Neural-network predictions for materials that may not exist:

At the ML-r²SCAN level, Ba5Hf3ScInSe14 (C2/c) shows an integrated molar absorption coefficient of the strongest IR band of 1544 km/mol.
At the ML-r2SCAN+rVV10 and r2SCAN level, β-K2SO4-type Rb2ZnBr4 shows an integrated molar absorption coefficient of the strongest IR band of 86 km/mol.